According to ML-r²SCAN with HSE06 band edges, Ta on Zn's site in ZnTa2O6 (P3m1) (remark: further charges may be stable) has a transition level above valence band (+1/0) of 4.33 eV.
According to ML-G0W0 with spin-orbit coupling, K2PbF4 (Pbam) has an estimated band gap of 6.71 eV.
According to an ML model of the study of adsorption in HSE06 (starting from r²SCAN's structures), a (010)-oriented surface of orthorhombic Ga₂O₇SbSc (Cmmm, no. 65) has an adsorption energy of OH by HSE06 of 2.22 eV.
At the ML-r²SCAN with hybrid band edges level, the Ge₇Sn–Al₀.₆Ta₀.₄O₁.₉ interface (remark: a learned potential made the glass; this method failed a lab check) shows an electron barrier of 2.66 eV.
At the ML-r²SCAN+rVV10 level, hexagonal Ti(0001) deposited on hexagonal NdGa₂(101̄2) (remark: this method failed a lab check) shows a work of separation of 3.11 J/m².
According to ML-DFT (PBEsol), orthorhombic AuCuSi₂Ti₂ (Pmc2₁, no. 26) has a bulk modulus of 164 GPa.
According to ML-DFT (r2SCAN), Sc3CrRu4 (P4/mmm) has a plasma frequency of 4.98 eV.
At the ML-r²SCAN+rVV10 level, monoclinic AsI₃P₂Sr₆ (C2/m, no. 12) shows a hole mass of 3.9 m_e.